ML-r2SCAN+U+rVV10 gives titanium oxydichloride (Immm, no. 71) a formation enthalpy of -2.31 eV per atom.